Surrogate-model predictions

Q: What does ML-r²SCAN+rVV10 give for orthorhombic Ti6Ge5(010) grown on L10 NbIr(110)?
A: The W_sep is 4 J/m2.

Task: estimate the ML-r²SCAN+rVV10 result for cubic Fe(110) grown on C15 YRh2(100).
Answer: W_sep 3.6 J/m2

Task: estimate the ML-r²SCAN+rVV10 result for cubic ScSe(100) grown on cubic V3Sb(100).
Answer: W_sep 1.8 J/m2

Task: estimate the ML-r²SCAN+rVV10 result for orthorhombic Fe3Al2Si4(010) grown on hexagonal Pd2Si(10-10).
Answer: W_sep 3.5 J/m2

Q: What does ML-r²SCAN+rVV10 give for cubic LaZn(110) grown on fcc Pb(111)?
A: The W_sep is 1.5 J/m2.

Task: estimate the ML-r²SCAN+rVV10 result for rhombohedral PdCoO2(01-15) grown on cubic ZrMo2(111).
Answer: W_sep 4.6 J/m2

Task: estimate the ML-r²SCAN+rVV10 result for cubic LaRu2(100) grown on CsCl-type TbZn(100).
Answer: W_sep 3.6 J/m2

Task: estimate the ML-r²SCAN+rVV10 result for CaCu5-type YCo5(11-21) grown on hexagonal LaZn5(0001).
Answer: W_sep 3.3 J/m2

Q: What does ML-r²SCAN+rVV10 give for cubic ErAuSn(110) grown on orthorhombic Sb2Se3(100)?
A: The W_sep is 1.4 J/m2.

Q: What does ML-r²SCAN+rVV10 give for hexagonal Ti2InN(0001) grown on tetragonal TiAl3(001)?
A: The W_sep is 4.6 J/m2.

Task: estimate the ML-r²SCAN+rVV10 result for tetragonal Nb21S8(100) grown on cubic CaO(100) (remark: this method failed a lab check: work of separation).
Answer: W_sep 1.4 J/m2

Task: estimate the ML-r²SCAN+rVV10 result for Pt3Sn(111)/RhSi(001) (remark: this method has passed no lab check, and failed one on pairs that react).
Answer: W_sep 2.8 J/m2

Q: What does ML-r²SCAN+rVV10 give for marcasite-type CuSe2(001) grown on orthorhombic CuSbS2(001) (remark: this method failed a lab check: work of separation)?
A: The W_sep is 0.6 J/m2.

Q: What does ML-r²SCAN+rVV10 give for Al3Sc(111)/B-terminated ScB2(0001) (remark: this method has passed no lab check, and failed one on pairs that react)?
A: The W_sep is 4.1 J/m2.

Q: What does ML-r²SCAN+rVV10 give for hexagonal YGa2(11-20) grown on cubic Mo3Ge(111)?
A: The W_sep is 3.7 J/m2.

Q: What does ML-r²SCAN+rVV10 give for body-centered tetragonal In(001) grown on cubic Ir(100)?
A: The W_sep is 3.7 J/m2.